Surrogate-model predictions

Au (111) on top of CaTiO$_3$ (100) by ML-predicted r2SCAN+rVV10 (remark: this method failed a lab check: a work of adhesion's change between two substrates) -> work of separation 0.65 J m⁻²